Machine-learning estimates, not calculations

SnO2(100)/AgCu2PS4(110) interface / surrogate r2SCAN+rVV10 / interfacial work of separation: 0.41 J m⁻²
CuGaS2(101)/perovskite CaSnO3(001) interface / surrogate r2SCAN+rVV10 / interfacial work of separation: 1.32 J m⁻²
AlB2-type YSi2(10-11)/HfB2(10-11) interface / surrogate r2SCAN+rVV10 / interfacial work of separation: 2.38 J m⁻²
ScSb(100)/YB6(111) interface / surrogate r2SCAN+rVV10 / interfacial work of separation: 1.08 J m⁻²
YPt2(110)/Cu(110) interface / surrogate r2SCAN+rVV10 / interfacial work of separation: 3.4 J m⁻²
V6Si5(010)/SrWO4(112) interface / surrogate r2SCAN+rVV10 (remark: this method failed a lab check: work of separation) / interfacial work of separation: 1.34 J m⁻²
Pnnm CuSe2(010) on P-3c1 Mg4Nb2O9(0001) / surrogate r2SCAN+rVV10 (remark: this method failed a lab check: work of separation) / interfacial work of separation: 0.46 J m⁻²
Cmcm YSi(001) on P6/mmm NbB2(10-11) / surrogate r2SCAN+rVV10 / interfacial work of separation: 1.99 J m⁻²
NiAl(110)/Si(110) interface / surrogate r2SCAN+rVV10 (remark: this method failed a lab check: work of separation) / interfacial work of separation: 2.67 J m⁻²
NaAlF4(010)/SrO(100) interface / surrogate r2SCAN+rVV10 / interfacial work of separation: 0.64 J m⁻²
TaN(11-20) [P-6m2]/LaYO3(110) interface / surrogate r2SCAN+rVV10 (remark: this method failed a lab check: work of separation) / interfacial work of separation: 2.24 J m⁻²
Y4C5(010)/WS2(0001) interface / surrogate r2SCAN+rVV10 (remark: this method failed a lab check: work of separation) / interfacial work of separation: 1.03 J m⁻²
LaCuOS(001)/YNiBi(100) interface / surrogate r2SCAN+rVV10 / interfacial work of separation: 1.71 J m⁻²
NiSi2(110)/Pt(111) interface / surrogate r2SCAN+rVV10 / interfacial work of separation: 4.06 J m⁻²
SnO2-terminated BaSnO3(001) (cubic perovskite type) covered by Ir(001) / surrogate r2SCAN+rVV10 (remark: this method failed a lab check: a work of adhesion's change between two substrates) / interfacial work of separation: 2.37 J m⁻²
Th2N2Te(101)/AgBr(111) interface / surrogate r2SCAN+rVV10 / interfacial work of separation: 1.42 J m⁻²
I41md TaAs(001) on Im-3m V(110) / surrogate r2SCAN+rVV10 / interfacial work of separation: 5.02 J m⁻²
Ba2NF(0001)/TlInSe2(100) interface / surrogate r2SCAN+rVV10 / interfacial work of separation: 0.52 J m⁻²
Pnma SrNbO3(010) on Pa-3 PtP2(100) / surrogate r2SCAN+rVV10 (remark: this method failed a lab check: work of separation) / interfacial work of separation: 2.25 J m⁻²
Ti2N(111) (anti-rutile type) covered by Zn(0001) / surrogate r2SCAN+rVV10 (remark: this method has passed no lab check, and failed one on pairs that react) / interfacial work of separation: 2.02 J m⁻²
Ta(100)/MgTe2(100) interface / surrogate r2SCAN+rVV10 (remark: this method failed a lab check: work of separation) / interfacial work of separation: 2.56 J m⁻²
P63/mmc Ti(10-11) on P6/mmm NbAu2(10-10) / surrogate r2SCAN+rVV10 / interfacial work of separation: 4.97 J m⁻²
ZrRh3(110)/SiTe2(10-10) interface / surrogate r2SCAN+rVV10 / interfacial work of separation: 3.34 J m⁻²
LuIr2(110)/Si2N2O(110) interface / surrogate r2SCAN+rVV10 (remark: this method failed a lab check: work of separation) / interfacial work of separation: 2.39 J m⁻²